Properties predicted by machine learning for materials that may not exist (not simulated directly).

Within ML-r²SCAN+rVV10, ordered MgS0.25Se0.75 [No. 160] is found to have a vibrational free energy F_vib at T = 50 K of 38 meV atom⁻¹.
Within ML-r2SCAN meta-GGA, LiCu2SbSe4 [I-42m] is found to have a vibrational free energy F_vib at T = 50 K of 27 meV atom⁻¹.